# Surrogate-model predictions for real and hypothetical materials

[ML-r2SCAN+rVV10] HgLiNO4 (P-421m) (remark: without LO-TO splitting): top zone-centre optical mode = 1299 cm⁻¹